These calculated values have been blurred a little, so none is exact.

Note on a tetragonal BaO₂ (001)/rhombohedral Sr₂NBr (101̄1) heterostructure: conduction-band offset (BaO₂ minus Sr₂NBr) with approximate r2SCAN+rVV10 with HSE06 band edges is -1.14 eV.
For a system consisting of an interfacial P_Ge or P_Si defect in the Si₀.₅Ge₀.₅/Si(111) heterostructure (1.95×10¹⁴ cm⁻²) (remark: the alloy is an ordered stand-in), the approximate HSE06 ΔE_seg (Si₀.₅Ge₀.₅ bulk → interface) is -0.14 eV.
System: S in place of As at the interface of In0.5Al0.5As on In0.5Ga0.5As(001) (0.72×10¹⁴ per cm²); functional: approximate r2SCAN; ΔE_seg (In₀.₅Al₀.₅As bulk → interface): -0.07 eV.
The entry for nitrogen-vacancy-assisted migration of nitrogen-site sulfur in Si₂N₂O (Cmc2₁, no. 36, orthorhombic, charge state +2) (remark: At the highest saddle the closed shell isn't the lowest electronic state) records the approximate HSE06 E_mig along [0 0 1] as about 4.73 eV.
Here the work of separation for the TiN (001)/NaCl (001) interface (remark: this method failed a lab check: a work of adhesion's change between two substrates) is given by approximate r2SCAN+rVV10 as about 0.03 J/m2.
At the approximate r2SCAN level, the highest solute-jump saddle-point energy Esp for calcium-vacancy-assisted migration of calcium-site scandium in CaF₂ (Fm3̄m, no. 225, fluorite-type, charge state -1) is about 2.32 eV.
The approximate r2SCAN per-defect segregation energy for a Σ3(112) grain boundary in Mo with O in hole 1 and C in hole 2, in a 2-fold cell is -1.63 eV.
Estimated Schottky barrier to the valence band for a rutile IrO₂ (101) contact to monoclinic MgV₂O₆ (001) (remark: this method failed a lab check: a barrier's change between two metals on one substrate) (approximate r2SCAN+rVV10 with HSE06 band edges): about 3.2 eV.
Result for gallium-vacancy-assisted migration of gallium-site aluminum in Ga₂O₃ (C2/m, no. 12, β-phase, charge state -3) (remark: r2SCAN's barrier changed by -0.31 eV from the smaller supercell to the larger, so it may not be converged in the cell's size), approximate r2SCAN level, highest solute-jump saddle-point energy Esp: 2.4 eV.
This section concerns In for Si in plane 3 (site 4, with 4 Si as neighbours) at a contact of amorphous Ni0.50Si0.50 on Si, sample 3, whose ΔΦBn in approximate r2SCAN (VASP, relaxed, spin orbit: False) is 0.30 eV.
System: the junction between the In₀.₅Al₀.₅As layer and the underlying (001)-oriented In₀.₅Ga₀.₅As; functional: approximate HSE06; valence-band offset (In₀.₅Al₀.₅As minus In₀.₅Ga₀.₅As): about -0.21 eV.
For a system consisting of the phosphorus–lanthanum complex (P_Si–La_Hf) in zircon-type HfSiO₄ (remark: La_Hf–P_Si(-4) has rearranged away from the named sites; some electrons of La_Hf–P_Si(-4) may be the host's own; La_Hf–P_Si(-4) may not be converged), the approximate HSE06 (2−/4−) thermodynamic transition level below the conduction band edge is about 0.84 eV.
Approximate r2SCAN migration energy in the (0 0 1) plane for B migration by the interstitial mechanism in InGaAs2 (P-4m2, ordered zinc-blende, charge +1): about 0.9 eV.
The E_bind of the vacancy-impurity complex (attractive if > 0) that approximate r2SCAN assigns to Ga migration by the vacancy mechanism in Ru (P63/mmc, hcp, on Ru's site, paired with a vacancy of Ru) is about 0.3 eV.
For reference, the approximate r2SCAN metastable (+/0) thermodynamic transition level above the valence band edge for the vacancy–niobium complex (V_Hf–Nb_Hf) in m-HfO₂ (remark: the host may rearrange around Nb_Hf–v_Hf(+1); the host may rearrange around Nb_Hf–v_Hf(0); Nb_Hf–v_Hf can rearrange into a lower defect) is about 0.7 eV.
With the approximate r2SCAN functional, the migration energy (Em) for three-dimensional transport for Laᵢ diffusion in In₂O₃ (Ia3̄, no. 206, bixbyite, charge state +3) works out to 1.92 eV.
The predicted work of separation for the triclinic Nb₂Se₉ (001)/cubic TiCoSb (100) interface, using approximate r2SCAN+rVV10, is 2.83 J/m2.
